Task: estimate the ML-r2SCAN+rVV10 with HSE06 band edges result for the ZrW₂(110) [Fd3̄m]/YF₃(010) [Pnma] interface (remark: this method failed a lab check).
Answer: φBn 3.05 eV

Q: What does ML-r2SCAN+rVV10 with HSE06 band edges give for the Au(111) [Fm3̄m]/CaCd₂As₂(0001) [P3̄m1] interface, coincidence cell 2 (remark: this method failed a lab check)?
A: The φBn is 0.78 eV.

Q: What does ML-r2SCAN+rVV10 with HSE06 band edges give for the SrNbO₃(010) [Pnma]/As₂SO₆(001) [P2₁2₁2] interface (remark: this method failed a lab check)?
A: The φBn is 1.58 eV.

Q: What does ML-r2SCAN+rVV10 with HSE06 band edges give for the TaS₂(0001) [P6₃/mmc]/B₆As(011̄2) [R3̄m] interface (remark: this method failed a lab check)?
A: The φBn is 1.08 eV.

Q: What does ML-r2SCAN+rVV10 with HSE06 band edges give for the NiAl(110) [Pm3̄m]/TaON(111) [P2₁/c] interface (remark: this method failed a lab check)?
A: The φBn is 0.38 eV.

Q: What does ML-r2SCAN+rVV10 with HSE06 band edges give for the Ni₃Sn₄(100) [C2/m]/BP(110) [F4̄3m] interface (remark: this method failed a lab check)?
A: The φBn is 1.38 eV.

Q: What does ML-r2SCAN+rVV10 with HSE06 band edges give for R-3m Bi(01-12) on Ibam Na3AgO2(110) (remark: this method failed a lab check)?
A: The φBn is 1.18 eV.

Task: estimate the ML-r2SCAN+rVV10 with HSE06 band edges result for the Au(110) [Fm3̄m]/CaO(100) [Fm3̄m] interface (remark: this method failed a lab check).
Answer: φBn 3.05 eV

Q: What does ML-r2SCAN+rVV10 with HSE06 band edges give for the NiSi(111) [Pnma]/La₂O₂Te(102) [I4/mmm] interface (remark: this method failed a lab check)?
A: The φBn is 1.57 eV.

Q: What does ML-r2SCAN+rVV10 with HSE06 band edges give for the Mo₂N(101) [I4₁/amd]/AlN(112̄0) [P6₃mc] interface (remark: this method failed a lab check)?
A: The φBn is 2.73 eV.

Q: What does ML-r2SCAN+rVV10 with HSE06 band edges give for the Ni(111) [Fm3̄m]/WO₃(001) [P4/nmm] interface (remark: this method failed a lab check)?
A: The φBn is -0.66 eV.

Task: estimate the ML-r2SCAN+rVV10 with HSE06 band edges result for Fm-3m LaMg3(110) on P-3m1 BaMg2As2(0001) (remark: this method failed a lab check).
Answer: φBn 0.34 eV

Task: estimate the ML-r2SCAN+rVV10 with HSE06 band edges result for the TiN(100) [Fm3̄m]/RuGa₂(001) [Fddd] interface (remark: this method failed a lab check).
Answer: φBn 0.77 eV

Task: estimate the ML-r2SCAN+rVV10 with HSE06 band edges result for the WC(101̄1) [P6̄m2]/LaGaO₃(100) [Pnma] interface (remark: this method failed a lab check).
Answer: φBn 1.66 eV

Task: estimate the ML-r2SCAN+rVV10 with HSE06 band edges result for the Hf₂Ge(101) [I4/mcm]/LiCl(100) [Fm3̄m] interface (remark: this method failed a lab check).
Answer: φBn 2.88 eV

Task: estimate the ML-r2SCAN+rVV10 with HSE06 band edges result for the TaN(101̄0) [P6̄2m]/CsSmSe₂(101̄4) [R3̄m] interface (remark: this method failed a lab check; 4f levels left out).
Answer: φBn 0.48 eV

Q: What does ML-r2SCAN+rVV10 with HSE06 band edges give for the Yb(100) [Fm3̄m]/BiFeO₃(112̄0) [R3c] interface (remark: this method failed a lab check)?
A: The φBn is 0.91 eV.

Q: What does ML-r2SCAN+rVV10 with HSE06 band edges give for Pnma IrGe(101) on Fm-3m Li2S(111) (remark: this method failed a lab check)?
A: The φBn is 2.10 eV.

Task: estimate the ML-r2SCAN+rVV10 with HSE06 band edges result for the PtIn₂(110) [Fm3̄m]/K₂PtCl₆(110) [Fm3̄m] interface, coincidence cell 3 (remark: this method failed a lab check).
Answer: φBn 0.40 eV

Task: estimate the ML-r2SCAN+rVV10 with HSE06 band edges result for the Ti₉Se₂(010) [Pbam]/FeF₂(001) [P4₂/mnm] interface (remark: this method failed a lab check).
Answer: φBn 1.78 eV

Task: estimate the ML-r2SCAN+rVV10 with HSE06 band edges result for P63/mmc Mo2GaC(0001) on P4mm BaTiO3(110) (remark: this method failed a lab check).
Answer: φBn 0.02 eV

Task: estimate the ML-r2SCAN+rVV10 with HSE06 band edges result for the AuZn(110) [Pm3̄m]/LiI(100) [Fm3̄m] interface (remark: this method failed a lab check).
Answer: φBn 3.10 eV

Task: estimate the ML-r2SCAN+rVV10 with HSE06 band edges result for the Hf₅Te₄(100) [I4/m]/PbS(100) [Fm3̄m] interface (remark: this method failed a lab check).
Answer: φBn -0.35 eV

Task: estimate the ML-r2SCAN+rVV10 with HSE06 band edges result for the VN(100) [Fm3̄m]/RbLaSe₂(101̄4) [R3̄m] interface (remark: this method failed a lab check).
Answer: φBn 1.04 eV